According to an ML model of a learned potential, Te-Ge-Se-Si glass (23 at.% Ge, 21 at.% Se and 8 at.% Si, balance Te) has a density of 4.71 g/cm³.
At the ML-r2SCAN with HSE06's shift level, lanthanum zirconium niobium oxide glass (Zr/(La+Zr+Nb) = 0.33, Nb/(La+Zr+Nb) = 0.06) (remark: a learned potential made the glass; this method failed a lab check) shows an estimated Tauc gap of 4.87 eV.
At the ML-hybrid DFT (HSE06) level, the (010) Sr2MgWO6 surface in P21/c, no. 14 (from the bulk band edges) shows an ionization energy of 7.57 eV.
According to ML-hybrid DFT (HSE06), As15Ac16PoO88 in R3m, no. 160 has an estimated band gap of 1.35 eV.